## tetragonal Al$_{6}$Co$_{3}$La$_{6}$Si (P4/mbm, tetragonal)
ML-r²SCAN results
plasma frequency: 2.00 eV

## interface between zirconium diboride and β-Ga$_{2}$O$_{3}$($\bar{2}$01)
ML-r²SCAN results
interface energy: -1.47 J/m²

## rhombohedral FeO$_{6}$RhSr$_{3}$ (R$\bar{3}$c, rhombohedral)
ML-r²SCAN+U results
electron effective mass: 20.2 m_e

## GaTa/silica stack
ML-r²SCAN results
remark: a learned potential made the glass; this method failed a lab check
effective work function: 4.34 eV

## tetragonal BrCeN (P4/nmm, tetragonal)
ML-r²SCAN+rVV10 results
formation energy: -2.02 eV/atom

## F$\bar{4}$3m cadmium telluride (110) on a Pnnm platinum dioxide (110) substrate
ML-r²SCAN+rVV10 results
remark: this method failed a lab check
work of separation: 1.45 J/m²

## orthorhombic CrSi$_{2}$W (Amm2, orthorhombic)
ML-r²SCAN results
shear modulus: 123 GPa

## rhombohedral calcium metatantalate (CaTa$_{2}$O$_{6}$) (R3, rhombohedral), Ti-for-Ta substitution (TiTa), growth conditions giving the lowest defect formation energy
ML-r²SCAN with HSE06 band edges results
remark: further charges may be stable
formation energy with Fermi level in mid gap: 0.35 eV